Estimates for ideal, clean interfaces

* cubic PtSn$_2$(111)/cubic RbGeI$_3$(110): estimated r2SCAN+rVV10 (remark: this method failed a lab check: work of separation) ideal work of separation (W$_{sep}$) 0.26 J m-2
* hexagonal Ru(10-11)/tetragonal CuAl$_2$(110): estimated r2SCAN+rVV10 ideal work of separation (W$_{sep}$) 5.12 J m-2
* Fm-3m Pd(111) on P4/nmm CuMnAs(001): estimated r2SCAN+rVV10 ideal work of separation (W$_{sep}$) 3.94 J m-2
* I4/mcm Fe2B(101) on R-3m Pt3Te4(0001): estimated r2SCAN+rVV10 ideal work of separation (W$_{sep}$) 1.35 J m-2
* monoclinic Ir$_4$Si$_5$(100)/orthorhombic SrGd$_2$O$_4$(100): estimated r2SCAN+rVV10 (remark: this method failed a lab check: work of separation) ideal work of separation (W$_{sep}$) 1.52 J m-2
* hexagonal WN(10-10)/tetragonal Ba$_3$TiS$_5$(001): estimated r2SCAN+rVV10 (remark: this method failed a lab check: work of separation) ideal work of separation (W$_{sep}$) 1.18 J m-2
* trigonal ZrTe$_2$(0001)/cubic V$_3$Sb(111): estimated r2SCAN+rVV10 ideal work of separation (W$_{sep}$) 1.99 J m-2
* B$_{27}$-TiB(001)/tetragonal Ti$_5$Te$_4$(100): estimated r2SCAN+rVV10 ideal work of separation (W$_{sep}$) 1.78 J m-2
* hexagonal V$_2$AlC(0001)/WC-type ZrTe(10-10): estimated r2SCAN+rVV10 ideal work of separation (W$_{sep}$) 2.27 J m-2
* cubic Ca(110)/hexagonal InGaO$_3$(11-20): estimated r2SCAN+rVV10 (remark: this method failed a lab check: work of separation) ideal work of separation (W$_{sep}$) 2.88 J m-2
* tetragonal Ta$_2$Si(112)/L12 HfIr$_3$(111): estimated r2SCAN+rVV10 ideal work of separation (W$_{sep}$) 5.13 J m-2
* Fm-3m Rb2O(100) on R-3m NaHF2(01-12): estimated r2SCAN+rVV10 ideal work of separation (W$_{sep}$) 0.22 J m-2